1. SrCaMo4Se4O22 in P3m1, #156: ML-r²SCAN IR intensity summed over all modes 27129 km/mol
2. RaAgScTe3 in P21/m, #11: ML-r2SCAN+rVV10 and r2SCAN IR intensity summed over all modes 1577 km/mol
3. Sb2S3 (antimony sulfide) in P21/c, #14: ML-r2SCAN+rVV10 and r2SCAN IR intensity summed over all modes 2183 km/mol
4. CaSn2O5 in P-1, #2: ML-r²SCAN IR intensity summed over all modes 5636 km/mol
5. Na6InF12 in R-3: ML-r²SCAN IR intensity summed over all modes 2776 km/mol
6. FrScS2 in P4/nmm, #129: ML-r2SCAN+rVV10 and r2SCAN IR intensity summed over all modes 1889 km/mol
7. Ba3Hf2ZrN6 in C2/m: ML-r²SCAN IR intensity summed over all modes 24573 km/mol
8. ZnMnP2O7 in P1: ML-r2SCAN+U and HSE06 IR intensity summed over all modes 8044 km/mol
9. Sc2SeS2 in Immm, #71: ML-r²SCAN IR intensity summed over all modes 3983 km/mol
10. NaNiTeO6 in P312, #149: ML-r²SCAN IR intensity summed over all modes 4722 km/mol
11. Nb2Mn2GaBi in I-42d, #122: ML-r²SCAN IR intensity summed over all modes 4714 km/mol
12. Cs6SrYScS9 in Cmcm: ML-r²SCAN IR intensity summed over all modes 3492 km/mol
13. TmOCl in P4/nmm: ML-r2SCAN+rVV10 and r2SCAN IR intensity summed over all modes 1556 km/mol
14. NaCu3S2 in C2/m, #12: ML-r²SCAN IR intensity summed over all modes 1138 km/mol
15. Ca2YTaWN6 in Ccc2, #37: ML-r²SCAN IR intensity summed over all modes 15068 km/mol
16. Li2TlTaS4 in I-42m, #121: ML-r2SCAN+rVV10 and r2SCAN IR intensity summed over all modes 2865 km/mol